Estimates, from a fitted model

For each compound: ML-estimated lattice thermal conductivity [W/(m K)]; ML-estimated incompressibility [GPa]; ML-estimated formation enthalpy [eV/atom]; ML-estimated total thermal conductivity [W/(cm K)]
Bi₀.₉₃Sb₀.₀₇: 1.57 34.6 0.01 0.078
Ca₁.₉₉Dy₂.₀₁Bi₃: 1.57 49.8 -1.0 0.0219
CaMg₃Sb₄: 1.50 41.8 -0.58 0.0159
KZrSbSe₄: 0.80 24.8 -1.1 0.0079
Nb2Se5: 3.15 44.1 -0.8 0.0215
Er₅Zr₃Ni₁₆As₁₁.₉₄P₀.₀₆: 2.51 143 -0.8 0.0414
AgSb₂Os: 1.58 104 -0.01 0.084
NiMo2: 13.7 260 -0.04 0.206
Cr₀.₁₈Ca₀.₈₂P: 2.65 62 -1.1 0.0230
Ag0.68InZn0.32Se2: 0.87 48.0 -0.55 0.0088
Ca₀.₉₈Fe₃.₉₂In₀.₀₈Sb₁₂.₀₈: 1.53 90 -0.19 0.0169
S₀.₂Se₀.₈: 1.65 14.3 0.00 0.0133
YbMg₂Te₂: 2.36 38.4 -1.1 0.0158
CuIn₀.₂Al₀.₈Te₂: 4.17 51 -0.43 0.0296
Ba₃In₃As₅: 1.09 41.7 -0.9 0.0132
Ca₅In₂As₆: 1.46 51 -1.0 0.0147
TiSnRu2: 8.2 221 -0.65 0.101
DyZnCu₂: 2.77 88 -0.28 0.265
Bi₂Cd₂Hf: 1.24 51 -0.19 0.0411
Ba₂As₁.₁₃Sb₀.₈₇S₅: 0.70 30.3 -1.2 0.0071
Ca₂CdO₂ (space group #36): 3.71 77 -2.4 0.0294
Cu0.01Bi1.7Sb0.3S3: 0.86 35.6 -0.31 0.0067
ZnRb₂GeTe₄: 0.60 17.3 -0.70 0.0071
CuNi₂Te₃: 2.82 73 -0.24 0.145
Na₄CrSe₈: 0.88 23.1 -0.77 0.0081
CuGe: 2.99 102 0.00 0.53
Pb0.995Rh0.005Se: 1.77 52 -0.50 0.0173
PrRu₂B₂: 10.5 164 -0.51 0.185
CuSbTe2: 1.38 37.7 -0.13 0.0347
Ti₂S₃ (titanium(III) sulfide): 4.47 88 -1.6 0.0261
CeS₀.₀₃Te₀.₉₇: 5.1 59 -1.8 0.050
Sb2OsS: 4.80 95 -0.31 0.056